Crystal	Theory	Remark	Gate threshold voltage shift [V]
amorphous SiO2/HfO2 stack with an oxide layer whose cations are 50% barium and 50% neodymium	ML-r²SCAN	a learned potential made the glass; this method failed a lab check; the HfO2 is largely crystalline	-1.039
amorphous SiO2/HfO2 stack with an oxide layer whose cations are 50% lead and 50% tin	ML-r²SCAN	a learned potential made the glass; this method failed a lab check; the HfO2 is largely crystalline	-0.517
amorphous SiO2/HfO2 with an oxide layer of 50% Cs and 50% Pa	ML-r²SCAN	a learned potential made the glass; this method failed a lab check; the HfO2 is largely crystalline	-0.930
amorphous SiO2/HfO2 stack with an oxide layer whose cations are 75% lead and 25% tantalum	ML-r²SCAN	a learned potential made the glass; this method failed a lab check; the HfO2 is largely crystalline	-0.729
amorphous SiO2/HfO2 with an oxide layer of 75% Dy and 25% W	ML-r²SCAN	a learned potential made the glass; this method failed a lab check; the HfO2 is largely crystalline	-0.265
amorphous SiO2/HfO2 stack with an oxide layer whose cations are 75% indium and 25% strontium	ML-r²SCAN	a learned potential made the glass; this method failed a lab check; the HfO2 is largely crystalline	-0.513
amorphous SiO2/HfO2 stack with an oxide layer whose cations are 75% lithium and 25% palladium	ML-r²SCAN	a learned potential made the glass; this method failed a lab check; the HfO2 is largely crystalline	-0.906
amorphous SiO2/HfO2 stack with an oxide layer whose cations are 75% barium and 25% vanadium	ML-r²SCAN	a learned potential made the glass; this method failed a lab check; the HfO2 is largely crystalline	-1.138